Estimated by a model fitted to DFT

4H-CSi, Ti replacing Si paired with Cl at an interstitial site by ML-estimated HSE (remark: shallow levels aren't counted) -> acceptor level (0/1−) above Ev 2.5 eV
bixbyite In2O3 in Ia-3, C replacing O paired with Na at an interstitial site by ML-predicted HSE (remark: shallow levels aren't counted) -> transition level (5+/3+) above Ev 1.89 eV
h-BN in P63/mmc, Cd replacing B paired with H at an interstitial site by ML-estimated HSE (remark: shallow levels aren't counted) -> donor level (1+/0) above Ev 0.42 eV
monoclinic Ga2O3, Mn replacing Ga paired with Ni at an interstitial site by surrogate HSE (remark: shallow levels aren't counted) -> double donor level (2+/1+) above Ev 1.92 eV
anatase O2Ti in I41/amd, Mg replacing Ti paired with S replacing O by ML-HSE (remark: shallow levels aren't counted) -> transition level (2+/0) above Ev 2.35 eV
alpha-quartz O2Si in P3221, Ca replacing Si paired with Sc replacing Si by ML-predicted HSE (remark: shallow levels aren't counted) -> acceptor level (0/1−) above Ev 2.2 eV
2H-MoS2 in P63/mmc, Al replacing Mo paired with La replacing Mo by surrogate HSE (remark: shallow levels aren't counted) -> double acceptor level (1−/2−) above Ev 0.74 eV
zincblende AsGa, Br replacing As paired with Mn at an interstitial site by surrogate HSE (remark: shallow levels aren't counted) -> donor level (1+/0) above Ev 0.91 eV
wurtzite OZn, As replacing O paired with In replacing Zn by surrogate HSE (remark: shallow levels aren't counted) -> double donor level (2+/1+) above Ev 0.38 eV
monoclinic HfO2, B replacing Hf paired with F replacing O by surrogate HSE (remark: shallow levels aren't counted) -> acceptor level (0/1−) above Ev 4.99 eV
wurtzite GaN, Hf replacing Ga paired with a N vacancy by estimated HSE (remark: shallow levels aren't counted) -> donor level (1+/0) above Ev 2.41 eV
HfO4Zr in Pc, Mg replacing Zr paired with Mn replacing Zr, atomically ordered alloy by surrogate HSE (remark: shallow levels aren't counted) -> triple acceptor level (2−/3−) above Ev 2.28 eV
rutile O2Sn in P42/mnm, As replacing Sn paired with La replacing Sn by estimated HSE (remark: shallow levels aren't counted) -> double donor level (2+/1+) above Ev 0.05 eV
cubic O3Sc2 in Ia-3, Fe replacing Sc paired with Mo replacing Sc by ML-predicted HSE (remark: shallow levels aren't counted) -> donor level (1+/0) above Ev 2.99 eV
θ-Al2O3 in C2/m, Al on the O site paired with Se replacing O by surrogate HSE (remark: shallow levels aren't counted) -> donor level (1+/0) above Ev 4.35 eV
α-quartz GeO2 in P3121, Fe at an interstitial site paired with Ni at an interstitial site by ML-predicted HSE (remark: shallow levels aren't counted) -> double donor level (2+/1+) above Ev 2.21 eV
cubic Y2O3 in Ia-3, Ba on Y's site next to Li on Y's site by ML-estimated HSE (remark: shallow levels aren't counted) -> triple acceptor level (2−/3−) above Ev 1.92 eV
2H-Se2W, As replacing W paired with C replacing W by ML-HSE (remark: shallow levels aren't counted) -> triple acceptor level (2−/3−) above Ev 1.43 eV
diamond cubic Si in Fd-3m, N substitutional paired with Mn at an interstitial site by ML-predicted HSE (remark: shallow levels aren't counted) -> donor level (1+/0) above Ev 0.54 eV
diamond (C), monovacancy paired with F at an interstitial site by surrogate HSE (remark: shallow levels aren't counted) -> triple acceptor level (2−/3−) above Ev 4.9 eV
hexagonal La2O3, Fe replacing La paired with Mn at an interstitial site by estimated HSE (remark: shallow levels aren't counted) -> triple acceptor level (2−/3−) above Ev 4.88 eV
MgO in Fm-3m, Na replacing Mg paired with F at an interstitial site by ML-predicted HSE (remark: shallow levels aren't counted) -> double acceptor level (1−/2−) above Ev 1.74 eV
Cu2O in Pn-3m, Ca on Cu's site next to O on Cu's site by ML-predicted HSE (remark: shallow levels aren't counted) -> donor level (1+/0) above Ev 0.68 eV
monoclinic O2Zr, P replacing O paired with Li at an interstitial site by surrogate HSE (remark: shallow levels aren't counted) -> transition level (0/2−) above Ev 5.19 eV
zircon (O4SiZr), Ba replacing Si paired with F replacing O by ML-HSE (remark: shallow levels aren't counted) -> donor level (1+/0) above Ev 1.89 eV
β-N4Si3 in P63/m, Al replacing Si paired with Ca replacing Si by surrogate HSE (remark: shallow levels aren't counted) -> double acceptor level (1−/2−) above Ev 1.85 eV
zincblende InP, Nb replacing In paired with Li at an interstitial site by estimated HSE (remark: shallow levels aren't counted) -> double donor level (2+/1+) above Ev 0.6 eV
wurtzite AlN, Mn replacing Al paired with Li at an interstitial site by ML-predicted HSE (remark: shallow levels aren't counted) -> triple donor level (3+/2+) above Ev 0 eV
cubic CaF2, In replacing Ca paired with La replacing Ca by ML-HSE (remark: shallow levels aren't counted) -> acceptor level (0/1−) above Ev 9.27 eV
zincblende SeZn in F-43m, As replacing Zn paired with a Zn vacancy by estimated HSE (remark: shallow levels aren't counted) -> double acceptor level (1−/2−) above Ev 2.32 eV